According to ML-r2SCAN+rVV10, thallium lanthanum plutonium selenide (Tl₂LaPuSe₄) (P1̄) has an effective mass of holes of 2.95 m_e.
At the ML-r2SCAN meta-GGA level, Ba₂Mg₆Ir₃ intermetallic (P6̄2m) shows a ħω_p of 2.95 eV.
At the ML-DD-RSH-CAM level, an Al_Ti center in titanium oxide (TiO₂) (Pbcn) (remark: further charges may be stable) shows a (−/0) CTL above the VBM of 1.27 eV.
At the ML-r2SCAN+rVV10 with HSE06 band edges level, P42/mnm SnO2(100) on P42/mmc PtS(101) shows a valence band lineup (SnO₂ measured from PtS) of -2.45 eV.